Surrogate-model predictions

Formula, Functional, W_sep [J/m²]
Pnma LaFeO3(100) on Pnma CaZrO3(001), ML-r²SCAN+rVV10, 2.6
Fd-3m LuIr2(111) on P63/mmc V2AlC(0001), ML-r²SCAN+rVV10, 5.4
ZrSiSe(001) (P4/nmm) on a ScPt(110) (Pm-3m) substrate, ML-r²SCAN+rVV10, 1.1
ZrSiS(001) (P4/nmm) on a W2C(101) (Pbcn) substrate, ML-r²SCAN+rVV10, 2